Note: every value here is a machine-learned estimate of the named method's result; none was calculated or measured. Some random noise has been added.

The ML-estimated HSE06 number for the defect-pair binding energy of a single Ag interstitial directly beside F at an interstitial site in Si (Fd-3m) (remark: all defects neutral) is about 0.9 eV.
The segregation energy (minimum dopant energy over interface sites minus its energy within the semiconductor) obtained with ML-estimated r2SCAN for an interstitial vanadium atom at the interface that SiGe(110) forms with Pd2Si (remark: an idealized interface) is -1.4 eV.
The pair dissociation energy (energy needed to split the neutral pair into isolated neutral defects) obtained with ML-estimated HSE06 for Ga at a site normally held by Si in the first coordination shell of La at a site normally held by Hf in HfSiO4 is 0.3 eV.
The predicted defect-defect binding energy for a single Bi atom replacing W paired with the Br-on-S substitution at nearest-neighbour distance in monolayer WS2 (remark: all defects neutral), using ML-estimated HSE06, is 2.76 eV.
Our ML-estimated r2SCAN+rVV10 estimate of the relaxed work of separation (impurity left on the energetically preferred surface) for TiAl(101) on fluorite-type CaF2(111) with 4.9 atoms/nm² of Ti between them (remark: this method failed a lab check: a work of adhesion's change between two substrates) is 0.9 J/m2.
